Estimates, from a fitted model

Table. ML-estimated fundamental band gap [eV].
Co$_{1.92}$Tl$_{0.08}$S$_3$ (C2/m, No. 12), 0.36
Cr$_2$Se$_3$O$_{12}$, 2.85
Sr$_{2.9}$Ge$_{0.2}$Sn$_{0.8}$Te$_2$, 0.84
Mo$_{0.3}$W$_{0.7}$S$_2$ (P6$_3$/mmc, No. 194), 2.03
Cs$_3$W$_3$AsO$_{13}$, 3.47
Ge$_{0.26}$TePb$_{0.74}$, 0.34
Si0.92Sn0.08P, 1.57
Cd$_{0.94}$Ca$_{0.06}$S (P6$_3$mc, No. 186), 2.55
Na$_5$Yb$_3$Si$_2$W$_6$O$_{29}$, 3.87
La$_4$NiAs$_2$Se$_{10}$, 0.96
Cs$_2$Pb$_2$F$_3$I$_3$, 2.74
GdMn6FeCo4O19, 1.29
NaAgZrTe$_3$ (Cmcm, No. 63), 0.56
WS$_{1.1}$Se$_{0.9}$, 1.84
CdIn$_2$PbS$_5$, 1.78
K$_2$Nd$_2$As$_2$Se$_9$, 1.66
MgZr0.05Sn0.95O3, 4.60
Cu$_{1.95}$Zn$_{0.97}$Mg$_{0.03}$Ge$_{0.37}$Si$_{0.64}$Se$_4$, 1.75
Zn$_{0.85}$Cd$_{0.15}$WO$_4$, 3.73
KTmTe2 (R-3m), 2.44
InCuSnSe$_4$, 1.06
CrS$_{0.3}$O$_{2.7}$, 1.88
GaCo$_{0.1}$Cu$_{0.9}$O$_2$, 2.61
BiBr$_{0.9}$Cl$_{2.1}$, 3.07
Ta0.7Hf0.5N0.3O1.5, 1.40
KGdO$_2$ (R$\bar{3}$m, No. 166), 5.28
AlSb0.3As0.7, 1.75
CaGeP$_2$, 1.80
Sr$_2$SiSe$_2$Cu$_2$, 1.58
CsInSn$_2$Se$_{5.9}$S$_{0.1}$, 1.89
Sr₂CoTaO₆, 2.12
NiO$_{0.97}$F$_{0.03}$, 3.86